Machine-learning estimates, not calculations

[ML-predicted HSE06] hexagonal La2O3, substitutional C on the La site with the Zn_La substitutional defect as its nearest neighbour (remark: shallow levels aren't counted): (0/-2) level measured from the valence band maximum = 4.11 eV
[estimated r2SCAN] AlN [P63mc], Ge atom at an interstitial site in charge state +2, wurtzite: migration enthalpy = 1.19 eV